Estimated by a model fitted to DFT

Calculations on a defect pair of substitutional Ta on the Ti site and substitutional In on the Ti site in anatase titanium dioxide with ML-estimated HSE06 hybrid DFT yield an Eb for In_Ti^{0} + Ta_Ti^{+} ⇌ (In_Ti–Ta_Ti)^{+} (energy released on pairing) of 0.01 eV. With ML-HSE06 hybrid DFT, we obtain for a defect pair of substitutional Nb on the Si site and substitutional F on the Si site in β-silicon carbide an Eb for neutral pair from neutral constituents (energy released on pairing) of 1.7 eV. Calculations on a defect pair of the F interstitial and the Co interstitial in c-silicon with estimated HSE06 hybrid DFT yield an Eb for Co_i^{+} + F_i^{-} ⇌ (Co_i–F_i)^{0} (energy released on pairing) of 0.95 eV. Calculations on Ag on Al's site next to F on O's site in alpha-Al2O3 (R-3c) with surrogate HSE06 hybrid DFT yield an Eb for Ag_Al^{2-} + F_O^{-} ⇌ (Ag_Al–F_O)^{3-} (energy released on pairing) of 0.91 eV. With estimated HSE06 hybrid DFT, we obtain for a defect pair of substitutional N on the O site and substitutional N on the O site in hexagonal lanthana (P-3m1, #164) an Eb for N_O^{2+} + N_O^{2+} ⇌ (N_O–N_O)^{4+} (energy released on pairing) of 2.68 eV. Calculations on a defect pair of substitutional Ca on the Si site and substitutional Al on the Si site in α-quartz silica (P3221, #154) with ML-HSE06 hybrid DFT yield an Eb for Al_Si^{0} + Ca_Si^{+} ⇌ (Al_Si–Ca_Si)^{+} (energy released on pairing) of 1.79 eV. With ML-estimated HSE06 hybrid DFT, we obtain for a defect pair of the K interstitial and the F interstitial in germanium-I an Eb for F_i^{-} + K_i^{+} ⇌ (F_i–K_i)^{0} (energy released on pairing) of 0.58 eV. Calculations on a defect pair of the F interstitial and substitutional Nb on the Hf site in HfO2 (hafnia) (Pca21, #29) with surrogate HSE06 hybrid DFT yield an Eb for Nb_Hf^{4-} + F_i^{-} ⇌ (Nb_Hf–F_i)^{5-} (energy released on pairing) of -0.13 eV.